* amorphous Ta89Ti7Co4 oxide: ML-r2SCAN+rVV10 (remark: a learned potential made the glass) mass density ρm 7.28 g/cm^3